Crystal & Space group & Theory & Interband ε_2 at 0.75 eV \\
\hline
Sn₂AgCa & #139 & ML-r²SCAN & 78 \\
Sn₄InTi₃Ca₂ & #115 & ML-r²SCAN & 24.2 \\
CoSiTe₄ & #164 & ML-r²SCAN+rVV10 & 26.1 \\
Sn₄PtSr & #15 & ML-r²SCAN & 58 \\
CuCo & #63 & ML-r²SCAN & 42.7 \\
AlFeCuSn & P2/c & ML-r²SCAN & 43.6 \\
W₃Ga₂₄CrZr₆Hf₂ & #8 & ML-r²SCAN & 40.4 \\
Y₄SiSn & #216 & ML-r²SCAN & 33.3 \\
Ni₃SrSi₂ & #194 & ML-r²SCAN & 21.5 \\
Sn₁₈Ni₇Co₁₄In₇Sc₅ & #38 & ML-r²SCAN & 41.2 \\
InNi₉Ge₂ & #123 & ML-r²SCAN & 67 \\
Pt₅IrCu₆ & #10 & ML-r²SCAN & 66 \\
Cu₂LaSe₃ & #12 & ML-r²SCAN & 8.9 \\
Ru₃Mo₂Fe₁₀Ta₅ & #99 & ML-r²SCAN & 57 \\
Pt₂Sb₃ & #167 & ML-r²SCAN+rVV10 & 39.7 \\
Pd5AlTe & P4/mmm & ML-r²SCAN & 46.6 \\